ML estimates (not calculations).

- SrAg2 (space group Fd-3m), Ag and Sr on each other's sites, charge: 0: ML-DFT (r2SCAN) close anti-site pair energy 2.2 eV
- Lu2Ge2Te5 (space group R3m), one lutetium and one germanium atom with their lattice sites swapped, charge: 0: ML-r2SCAN+rVV10 close anti-site pair energy 0.0 eV
- SnNi3 (space group P-4m2), one nickel and one tin atom with their lattice sites swapped, charge: 0: ML-DFT (r2SCAN) close anti-site pair energy 1.7 eV
- graţianite (Bi2MnS4), one bismuth and one manganese atom with their lattice sites swapped, charge: 0: ML-DFT (r2SCAN) close anti-site pair energy 0.4 eV
- Al4AsP3 (space group P-43m), As and Al on each other's sites, charge: 0: ML-DFT (r2SCAN) close anti-site pair energy 3.2 eV
- Fe2Cu2MoPd7 (space group P-1), one iron and one palladium atom with their lattice sites swapped, charge: 0: ML-DFT (r2SCAN) close anti-site pair energy 0.0 eV
- Ba8RhPd5 (space group I-4), one palladium and one rhodium atom with their lattice sites swapped, charge: 0: ML-DFT (r2SCAN) close anti-site pair energy -0.1 eV
- SiAl3 (space group Pnma), Al and Si on each other's sites, charge: 0: ML-DFT (r2SCAN) close anti-site pair energy 0.6 eV
- Ti3N4 (trititanium tetranitride) (space group P63/m), one nitrogen and one titanium atom with their lattice sites swapped, charge: 0: ML-DFT (r2SCAN) close anti-site pair energy 8.6 eV
- Ca3NiV12O32 (space group C2/m), one calcium and one vanadium atom with their lattice sites swapped, charge: 0: ML-r2SCAN+U close anti-site pair energy 2.2 eV
- NiAg (space group P63/mmc), one silver and one nickel atom with their lattice sites swapped, charge: 0: ML-DFT (r2SCAN) close anti-site pair energy 0.1 eV
- Sr6Sc2Al4O15 (space group C2), one strontium and one scandium atom with their lattice sites swapped, charge: 0: ML-DFT (r2SCAN) close anti-site pair energy 2.5 eV